AgInP2Se6 (space group P2_1) was studied in ML-HSE06, where its predicted electronic band gap equals 1.79 eV.
Within ML-r2SCAN, a neutral O-site vacancy (VO) in MgAl3O (space group Pc) (under oxygen-rich conditions) is found to have a defect formation enthalpy ΔHf of 5.52 eV.
Within ML-r2SCAN, amorphous Mg55Sc25Ta20 oxide (remark: a learned potential made the glass) is found to have a formation energy per atom (ΔEf) of -3.05 eV/atom.
Within ML-r2SCAN, CaZnCu (space group Pnma) is found to have a ΔEf of -0.20 eV/atom.
melt-quenched amorphous Zr0.85La0.15O1.784N0.094 was studied in ML-r²SCAN with HSE06's shift (remark: a learned potential made the glass; this method failed a lab check), where its predicted Tauc optical gap equals 4.29 eV.
Within ML-r²SCAN+rVV10 with HSE06 band edges, a film of LaMg2(111) on TeO3(01-12) (remark: this method failed a lab check) is found to have a φBn of -0.25 eV.
Na2Br2Cl3 (space group P-31m) was studied in ML-r2SCAN, where its conduction-band effective mass equals 2.68 m₀.
The (210) surface of Mn2Co3As6O14 (space group P42/mbc) (from the bulk band edges) was studied in ML-HSE06, where its ionisation energy equals 5.86 eV.